Q: What does ML-r2SCAN meta-GGA give for AlBiO3 (P6_3/mmc, #194)?
A: The εs is 45.

Q: What does ML-HSEsol give for Cd2SnSiP4 (I-4)?
A: The εs is 12.

Task: estimate the ML-r2SCAN meta-GGA result for K2Ga2Se3S (C2, #5).
Answer: εs 9

Q: What does ML-r2SCAN meta-GGA give for NaSm3GeO7 (Imma, #74)?
A: The εs is 16.

Task: estimate the ML-r2SCAN and r2SCAN+rVV10 result for AgCd2AlTe2S2 (Cm, #8).
Answer: εs 10

Q: What does ML-r2SCAN and HSE06 give for Ba4Ce4O11(O2) (Pm)?
A: The εs is 29.

Task: estimate the ML-r2SCAN meta-GGA result for HgCd2S3 (Cmc2_1, #36).
Answer: εs 12

Q: What does ML-HSE06 hybrid DFT give for SrGe2O5 (Cmce)?
A: The εs is 16.

Task: estimate the ML-r2SCAN meta-GGA result for RbNa2SbO4 (P-1, #2).
Answer: εs 7

Task: estimate the ML-r2SCAN and r2SCAN+rVV10 result for Na4AlNH4 (R3m, #160).
Answer: εs 8

Task: estimate the ML-r2SCAN meta-GGA result for ThMg4Ti2O10 (Pca2_1, #29).
Answer: εs 26

Q: What does ML-r2SCAN+U and HSE06 give for Ca2V3CrFe4O17 (C2/m, #12)?
A: The εs is 15.

Q: What does ML-r2SCAN+U, with HSE06's ε∞ give for copper metaphosphate (CuP2O6) (P-1, #2)?
A: The εs is 5.1.

Q: What does ML-r2SCAN and HSE06 give for Gd3ONSe2 (C2/m, #12)?
A: The εs is 16.

Task: estimate the ML-r2SCAN meta-GGA result for Dy2GaTaO7 (Imma, #74).
Answer: εs 36

Q: What does ML-r2SCAN+U and HSE06 give for AgFeP2S7 (P2_1/c, #14)?
A: The εs is 10.

Task: estimate the ML-r2SCAN+U and HSE06 result for MnZr4(AsO4)6 (R-3, #148).
Answer: εs 10

Task: estimate the ML-r2SCAN and r2SCAN+rVV10 result for Na3AlAs2 (C2/c, #15).
Answer: εs 14

Q: What does ML-r2SCAN and r2SCAN+rVV10 give for Cd5Te4Se (R3m, #160)?
A: The εs is 10.

Task: estimate the ML-r2SCAN and PBEsol+U result for MnAs2Se4 (Pnma, #62).
Answer: εs 31

Task: estimate the ML-r2SCAN and r2SCAN+rVV10 result for InV3F18 (P-3c1, #165).
Answer: εs 5.9

Task: estimate the ML-r2SCAN meta-GGA result for Na6InBi2S3O12F9 (C2/c, #15).
Answer: εs 11

Task: estimate the ML-r2SCANh result for BaTeO3 (Pnma).
Answer: εs 12

Task: estimate the ML-r2SCAN+U, with HSE06's ε∞ result for Co3CrO8 (Cc, #9).
Answer: εs 16